Properties predicted by machine learning (not first-principles results).

ML-r²SCAN shifted to the HSE06 gap run on BaSiB2O6 [R-3, #148] finished: onset of direct absorption at 10 per μm = 8.00 eV
ML-r²SCAN+rVV10 shifted to the HSE06 gap run on Fe3DyBa2Te2S5 [P-1, #2] finished: onset of direct absorption at 10 per μm = 1.98 eV